formula; symmetry; case; method; remark; result
amorphous Sb72Hf11Te17; -; -; ML-r2SCAN+rVV10; a learned potential made the glass; Young's modulus 34.3 GPa
hexagonal Ca₄Nb₂O₉; P6₃/m, #176; vacancy-mediated Ca self-diffusion, ion charge: 2, path: the easiest; ML-HSE06 on a learned potential's paths; -; diffusion energy barrier 0.88 eV